Rough figures, taken from calculations and perturbed at random.

The approximate hybrid DFT (HSE06) value of the transition level above valence band (+3/+2) for Ga on the Al site complexed with C on the O site (GaAl–CO) in α-aluminum(III) oxide (R-3c) is about 2.07 eV.
The predicted transition level above valence band (+4/+2) for an O vacancy complexed with N on the O site (VO–NO) in cubic yttrium sesquioxide (Ia-3), using approximate DFT (r2SCAN), is 0.43 eV.
The approximate hybrid DFT (HSE06) value of the transition level above valence band (+1/0) for a La vacancy complexed with Sr on the La site (VLa–SrLa) in A-type lanthanum sesquioxide (remark: Sr_La–v_La(+1) can rearrange into a lower defect; the host may rearrange around Sr_La–v_La(+1); a lower state of Sr_La–v_La(+1) may be missing; the host may rearrange around Sr_La–v_La(0)) is 0.8 eV.
Applied to an O vacancy complexed with N on the O site (VO–NO) in A-lanthanum sesquioxide (remark: N_O–v_O(+7) has rearranged away from the named sites; N_O–v_O(+7) may not be converged; N_O–v_O(+6) has rearranged away from the named sites; N_O–v_O(+6) may not be converged; a level of N_O–v_O may be missing), approximate DFT (r2SCAN) gives the transition level above valence band (+7/+6) as about 0.38 eV.
The table lists the approximate PBE0 transition level above valence band (+1/0) for F on O's site next to N on O's site in θ-Al2O3 (C2/m) as 2.2 eV.
When N on the O site complexed with F on the O site (NO–FO) in monoclinic hafnium(IV) oxide (P2_1/c) (remark: F_O–N_O(+6) may not be converged) is treated with approximate PBE0, the transition level above valence band (+6/+5) is about 0.73 eV.
For Y on the Ca site complexed with La on the Ca site (YCa–LaCa) in fluorite calcium difluoride (remark: the host may rearrange around La_Ca–Y_Ca(-1); the host may rearrange around La_Ca–Y_Ca(-2); at or just beyond a band edge in HSE06), we find the approximate hybrid DFT (HSE06) transition level above valence band (-1/-2) to be about 9.73 eV.
Using approximate DFT (r2SCAN), we find that the transition level above valence band (0/-1) for an In vacancy complexed with Mg on the In site (VIn–MgIn) in cubic diindium trioxide is 1.35 eV.
As for an O vacancy complexed with Sc on the Zr site (VO–ScZr) in monoclinic zirconium(IV) oxide, the transition level above valence band (+2/+1) with approximate hybrid DFT (HSE06) comes out at about 0.46 eV.
Q: What is the approximate hybrid DFT (HSE06) transition level above valence band (+1/-1) for an interstitial H atom (H_i) in wurtzite gallium mononitride? A: about 2.6 eV.
The approximate PBE0 functional places the transition level above valence band (+2/0) for Si on the La site complexed with Hf on the La site (SiLa–HfLa) in hexagonal lanthanum sesquioxide (remark: the host may rearrange around Hf_La–Si_La(0)) at 5.00 eV.
